# Values estimated by a neural network for materials that may not exist (not calculations)

According to ML-r2SCAN, In₄Pt₄Sr₃ (F222, #22) has a permittivity at 633 nm (ε2) of 11.9.
According to ML-r2SCAN, SrLaAu2 (P4/mmm) has a permittivity at 633 nm (ε2) of 8.9.
According to ML-r2SCAN, HfSiN (P4/nmm) has a permittivity at 633 nm (ε2) of 8.3.
According to ML-r2SCAN, Ga₄CuCa (Cmcm, #63) has a permittivity at 633 nm (ε2) of 28.8.